Calculated results with some random noise added

Calculations on N-site C paired with an interstitial Li atom in GaN with approximate HSE06 yield a binding energy (positive = bound) for E_F = E_v + E_g/2 of 0.84 eV.
Calculations on Hf-site La paired with an interstitial Cu atom in baddeleyite-type HfO₂ with approximate HSE06 yield a binding energy (positive = bound) for (La_Hf-Cuᵢ)• formed from La_Hf′ + Cuᵢ•• of 0.37 eV.